Surrogate-model predictions

I4/mcm Hf2Si(101) on I4/mcm Ni2B(101) / ML-estimated r2SCAN+rVV10 / work of separation (WoS) 4.6 J m⁻²
Lu2Si2O7(110)/CuGaSe2(101) interface / ML-estimated r2SCAN+rVV10 / work of separation (WoS) 0.5 J m⁻²
CuAu(001)/Cu3Sn(100) interface / ML-estimated r2SCAN+rVV10 / work of separation (WoS) 2.9 J m⁻²
B13C2(0001)/TaTe2(20-1) interface / ML-estimated r2SCAN+rVV10 / work of separation (WoS) 1.3 J m⁻²
Pm-3m TiRu(111) on F-43m AlP(111)A / ML-estimated r2SCAN+rVV10 (remark: this method failed a lab check: work of separation) / work of separation (WoS) 3.7 J m⁻²
ZnGa2Se4(100)/CaHBr(001) interface / ML-estimated r2SCAN+rVV10 / work of separation (WoS) 0.2 J m⁻²
SrPd5(10-10)/Ti5Se4(110) interface / ML-estimated r2SCAN+rVV10 / work of separation (WoS) 2.3 J m⁻²
VH2(111)/BaI2(001) interface / ML-estimated r2SCAN+rVV10 (remark: this method failed a lab check: work of separation) / work of separation (WoS) 0.4 J m⁻²
HfS2(0001)/RbSmSe2(10-14) interface / ML-estimated r2SCAN+rVV10 / work of separation (WoS) 0.4 J m⁻²
PtAl(111)/AcH2(111) interface / ML-estimated r2SCAN+rVV10 / work of separation (WoS) 2.9 J m⁻²
La(001)/NbB(010) / ML-estimated r2SCAN+rVV10 (remark: this method has passed no lab check, and failed one on pairs that react) / interfacial cleavage energy 2.8 J m⁻²
Fe3Si(100)/SrTiO3(110) interface / ML-estimated r2SCAN+rVV10 (remark: this method failed a lab check: work of separation) / work of separation (WoS) 1.9 J m⁻²
Nb(110)/ScPt(110) interface / ML-estimated r2SCAN+rVV10 / work of separation (WoS) 3.6 J m⁻²
ZrTe(10-10)/GaSb(110) interface / ML-estimated r2SCAN+rVV10 (remark: this method failed a lab check: work of separation) / work of separation (WoS) 0.3 J m⁻²
Fm-3m YB12(100) on Fm-3m ZrB12(100) / ML-estimated r2SCAN+rVV10 / work of separation (WoS) 6 J m⁻²
Hf3AlN(001)/Rh(111) interface / ML-estimated r2SCAN+rVV10 / work of separation (WoS) 5.1 J m⁻²
Ni2Si(001)/Sr2PdO3(001) interface / ML-estimated r2SCAN+rVV10 (remark: this method failed a lab check: work of separation) / work of separation (WoS) 1.6 J m⁻²
Fddd TiSi2(111) on Pm-3m CuAu3(110) / ML-estimated r2SCAN+rVV10 / work of separation (WoS) 2.7 J m⁻²
Ti3SiC2(0001)/InSe(0001) (P6_3/mmc) interface / ML-estimated r2SCAN+rVV10 (remark: this method failed a lab check: work of separation) / work of separation (WoS) 2.4 J m⁻²
Hf(10-11)/In(001) interface / ML-estimated r2SCAN+rVV10 / work of separation (WoS) 2.7 J m⁻²
Ni2Si(100)/NbP(001) interface / ML-estimated r2SCAN+rVV10 / work of separation (WoS) 4.5 J m⁻²
AlB2-type YSi2(10-10)/TaB(010) interface / ML-estimated r2SCAN+rVV10 / work of separation (WoS) 4 J m⁻²
Im-3m Cr(100) on Pm-3n W(100) / ML-estimated r2SCAN+rVV10 / work of separation (WoS) 4.2 J m⁻²
P6/mmm YCu5(10-10) on F-43m LiZnN(110) / ML-estimated r2SCAN+rVV10 (remark: this method failed a lab check: work of separation) / work of separation (WoS) 2.4 J m⁻²